{"formula": "Ag2MgSiSe2S2", "sg": "C2", "case": "Ag-site vacancy (V_Ag)", "xc": "ML-HSE06", "remark": "further charges may be stable", "transition level above valence band (0/-1) [eV]": 0.16}
{"formula": "amorphous Co58W42 oxynitride with 28% N", "xc": "ML-r²SCAN+rVV10", "remark": "a learned potential made the glass", "Young's modulus [GPa]": 78}
{"formula": "intermetallic Ba2Ir3 (021)", "sg": "Cmce", "xc": "ML-RPBE", "adsorption energy of CO by RPBE [eV]": -2.29}
{"formula": "ZrNi on SiGe(001)", "xc": "ML-r²SCAN with HSE06 band edges", "remark": "this method failed a lab check", "electron barrier [eV]": 0.49}
{"formula": "Hf", "sg": "I4_1/amd", "case": "single scandium impurity atom", "xc": "ML-r2SCAN", "heat of solution from its element [eV]": 0.20}
{"formula": "Y2Rh4Ge3Sb", "sg": "P-4m2", "xc": "ML-r2SCAN", "bulk modulus [GPa]": 146}
{"formula": "cubic LaPb3 (111)/tetragonal ZnGeP2 (101)", "xc": "ML-r²SCAN+rVV10 with HSE06 band edges", "remark": "this method failed a lab check", "electron barrier [eV]": 1.06}
{"formula": "BeAu on GaAs(001)", "xc": "ML-r²SCAN with HSE06 band edges", "remark": "this method failed a lab check", "electron barrier [eV]": 0.77}
{"formula": "Ni3Ir on amorphous ZrO2 with 4.5 O/nm² between them", "xc": "ML-r2SCAN", "remark": "a learned potential made the glass; this method failed a lab check", "effective work function [eV]": 5.09}
{"formula": "scandium molybdenum nitride (Sc5MoN6)", "sg": "C2/m", "case": "(310) slab", "xc": "ML-r2SCAN", "surface energy [J/m2]": 1.43}
{"formula": "RbBaYTe3I3Cl6", "sg": "P-31c", "xc": "ML-r2SCAN", "electronic permittivity by r2SCAN": 4.32}
{"formula": "monolayer WSe2 on Ag(111)", "xc": "ML-r²SCAN+rVV10", "unrelaxed work of separation [J/m²]": 0.64}
{"formula": "Rb3Bi2(AsO4)3", "sg": "C2/c", "case": "(31-2) surface", "xc": "ML-r2SCAN", "surface energy [J/m2]": 0.44}
{"formula": "LaV3P2Pd4Rh4", "sg": "P4/nmm", "case": "diffusion of interstitial Pd, path: the easiest", "xc": "ML-r²SCAN on a learned potential's paths", "migration barrier [eV]": 0.55}
{"formula": "calcium platinum gallium oxide (CaPtGa2O5)", "sg": "P2/m", "xc": "ML-r2SCAN", "formation energy [eV/atom]": -1.98}
{"formula": "tetragonal BaSe3 (001)/tetragonal SrS2 (001) stack", "xc": "ML-r²SCAN+rVV10 with HSE06 band edges", "valence offset (film less substrate) [eV]": -0.57}
{"formula": "amorphous Zr88Ti7Zn5 oxide", "xc": "ML-r²SCAN with HSE06's shift", "remark": "a learned potential made the glass; this method failed a lab check", "estimated Tauc gap [eV]": 4.66}
{"formula": "intermetallic Ca5Mg", "sg": "Pnma", "xc": "ML-r2SCAN", "formation energy [eV/atom]": 0.00}
{"formula": "BeSnAsP (22-3)", "sg": "Cc", "xc": "ML-r²SCAN+rVV10", "surface energy [J/m2]": 1.09}
{"formula": "indium scandium nitride (In3ScN4)", "sg": "R-3m", "case": "(01-111) slab, from the bulk band edges", "xc": "ML-HSE06", "ionization potential [eV]": 5.00}
{"formula": "calcium magnesium oxide (CaMg7O8)", "sg": "P2_1", "xc": "ML-r²SCAN+rVV10", "mean lattice thermal conductivity with one isotope of each element at 300 K by the Boltzmann equation in r2SCAN [W/(m K)]": 19.0}
{"formula": "lutetium zirconium germanide (LuZr2Ge)", "sg": "I-4", "case": "(001) slab", "xc": "ML-r2SCAN", "work function [eV]": 3.63}
{"formula": "AlO(OH)", "sg": "Pca21", "xc": "ML-r2SCAN", "static dielectric constant": 8.9}
{"formula": "C5H10P2O6", "sg": "P-3m1", "xc": "ML-r²SCAN+rVV10", "hole mass [m_e]": 5.4}